# Neural-network predictions for possibly hypothetical materials (not first-principles results)

Within ML-r²SCAN, a Mo/N-terminated diamond (111) stack is found to have a specific interfacial energy of 3.4 J m⁻².